Machine-learning estimates, not calculations

[ML-predicted r2SCAN] HfO2 (Pca21), In migration by the interstitial mechanism, polar orthorhombic, charge +1: energy barrier for diffusion (excluding formation) = 1.76 eV
[ML-predicted r2SCAN] rock-salt MgO, mobile interstitial Cr with charge 0: migration energy = 0.37 eV
[ML-predicted r2SCAN] ZnTe (F-43m), B atom at an interstitial site in the +3 charge state, zinc-blende: energy barrier for diffusion (excluding formation) = 0.77 eV
[ML-predicted r2SCAN] germanium, -2 state of interstitially diffusing O: rate-limiting migration barrier = 1.32 eV